Neural-network predictions for real and hypothetical materials.

Compound; Space group; System; Method; Remark; Result
SbY gate electrode on amorphous HfO2; -; -; ML-r²SCAN; a learned potential made the glass; unrelaxed work of adhesion 2.0 J m-2
monoclinic SbTcTe6S4O28; P21/c; -; ML-r2SCAN+rVV10; -; predicted Eg 1.3 eV
monoclinic Na(C2H5O2Y)(YO3); Cc; -; ML-r²SCAN; -; me* 3 m_e
orthorhombic ZnRaOS; Cmcm; (100) face, from the bulk band edges; ML-r²SCAN; -; E_vac − E_VBM 4.3 eV